ML estimates for real and hypothetical materials (not first-principles results).

## SrIn2Ge4 (Immm, orthorhombic)
ML-r²SCAN results
ε″ (interband, 1.5 eV): 23

## Zr3AgC (Cmcm, orthorhombic)
ML-r²SCAN results
ε″ (interband, 1.5 eV): 25

## Sc2Pt4CuTi (Amm2, orthorhombic)
ML-r²SCAN results
ε″ (interband, 1.5 eV): 25

## TiTaPd2 (P4/mmm, tetragonal)
ML-r²SCAN results
ε″ (interband, 1.5 eV): 30